A fitted model's guesses for real and hypothetical materials (not simulated directly).

| crystal | functional | remark | effective workfunction Φ$_{eff}$ [eV] |
|---|---|---|---|
| Nb3Ru on amorphous HfO2 with 2 O/nm² between them | ML-DFT-r2SCAN | a learned potential made the glass; this method failed a lab check | 3.93 |
| crystalline Ti3Zn on amorphous Al2O3 with 2 O/nm² between them | ML-DFT-r2SCAN | a learned potential made the glass; this method failed a lab check | 3.75 |